Predictions of a model fitted to DFT for known or invented materials (not calculations)

ML-RPBE run on Zn₅OF₈ (100) surface (Immm, #71) finished: RPBE adsorption energy of S = 1.1 eV
ML-r2SCAN run on Y₈C₂N₃ (201̄) surface (C2/m, #12) finished: E_ad of O using r²SCAN = -3.6 eV